Estimates for ideal, clean interfaces

P63/mmc AlTi4N3(0001) on P63/mmc Pt2Si3(0001) | estimated r²SCAN+rVV10 | work of separation: 4.48 J/m²
P6_3/mcm Zr5Si3(10-11) with an I4/mmm VNi3(101) overlayer | estimated r²SCAN+rVV10 | work of separation: 4.59 J/m²
4H SiC(0001)A with a P6_3/mmc Zr2N2S(0001) overlayer | estimated r²SCAN+rVV10 | work of separation: 4.15 J/m²
P42/mnm IrO2(100) on Fm-3m ZrN(100) | estimated r²SCAN+rVV10 | work of separation: 3.86 J/m²